Output of a DFT surrogate (not simulated directly)

ML-r2SCAN+rVV10 gives Rb8HBr3F4 (Cm) a valence-band separation E$_{v1}$ − E$_{v2}$ of 1.781 eV.

ML-r2SCAN meta-GGA predicts that SrNbVO6 (P3) has a valence-band separation E$_{v1}$ − E$_{v2}$ of 0.018 eV.

ML-r2SCAN+rVV10 gives CdMgCaCl$_6$ (P$\bar{3}$1c) a valence-band separation E$_{v1}$ − E$_{v2}$ of 0.000 eV.

ML-r2SCAN+rVV10 gives ordered Rb₂.₅Li₀.₅Sb (P6₃/mmc, No. 194) a valence-band separation E$_{v1}$ − E$_{v2}$ of 0.001 eV.